Estimates, from a fitted model

# ML-estimated workfunction [electronvolts]; ML-estimated volume per atom [Å³]; ML-estimated bulk modulus [GPa]; ML-estimated fusion temperature [K]; ML-estimated coefficient of thermal conductivity [W/(m K)]
Ba0.16La0.84B6 = 2.50 10.48 169 2939 75
BPO = 5.00 13.80 31.8 864 15.9
Sc0.9Er0.1 = 3.39 25.4 55 1657 11.4
cubic Sr3Al (Fm-3m) = 2.54 41.9 19.5 946 1.96
Ce0.8Nd0.2B5.87 = 2.53 10.18 173 2870 43.9
Zr2As7Fe12 = 4.32 13.41 150 1385 1.96
La5W18 = 2.84 19.16 186 2525 20.2
SmTe3 = 4.79 30.0 45.0 1360 23.1
BaCoSP = 3.26 21.5 69 1542 8.4
K2Rb3Sm3ZnTe8 = 3.67 38.2 19.6 1240 0.71
Nb2Te4Ru = 4.72 24.4 54 1402 1.83
Tm0.6Dy0.4 = 3.09 30.6 43.7 1649 9.5
Zn1.8Al0.2O2 = 4.90 11.86 145 1966 12.3
Zr3Ga6Sn2Au10 = 4.65 17.96 118 1095 13.8
SnV2O3Se3 = 4.73 17.34 47.4 1146 1.98
CaH0.7F0.3Cl = 4.17 17.15 45.8 1117 2.45
cubic Yb0.97Y0.03 (Fm-3m) = 2.63 41.0 17.2 1068 1.43
Y2Te3 = 4.56 33.5 39.1 1798 1.69
P2SO2 = 5.04 18.90 10.4 416 3.57
Nd2Sn4S11 = 4.99 22.7 54 1272 1.24
GdRhO3 = 4.81 11.63 191 2019 4.78
MoC = 4.98 10.25 351 2913 130
CeSi6 = 4.22 18.79 98 1368 9.9
Hf0.6Lu0.4 = 3.55 25.0 75 1919 15.2